# A fitted model's guesses for possibly hypothetical materials (not calculations)

Cs2RbLiTc4O16 in C2/c by ML-r2SCAN => conduction-band effective mass 15 m₀
junction between AlAs1−xPx (x = 0.625) and InSb, pseudomorphic on GaAs(001) by ML-HSE06 + spin-orbit coupling (remark: this method failed a lab check) => conduction band discontinuity ΔEc (positive if higher in InSb) -0.2 eV
orthorhombic PrBO3, H_i defect, in the growth limit that most favours this defect by ML-r2SCAN with HSE06 band edges (remark: further charges may be stable) => formation energy for EF in the middle of the band gap 1.6 eV
YGa2/4H-SiC(000-1) interface by ML-r2SCAN => energy per unit interface area 1.7 J/m²
amorphous P13.1Si8.6W7.6La5.2O35.4N30.1 by ML-r2SCAN+rVV10 (remark: a learned potential made the glass) => E_form -1.9 eV atom⁻¹
Sr3Si4Ge2F18 in R-3 by ML-HSE06 => estimated electronic band gap 4.4 eV
Sc2TeS2 in Immm, V_Te^{0} defect, Te-rich chemical potentials by ML-r2SCAN => E_f 3.2 eV
amorphous bismuth-arsenic (55 at.% Bi and 45 at.% As) by ML-r2SCAN+rVV10 (remark: a learned potential made the glass) => dens. 7.1 g/cm^3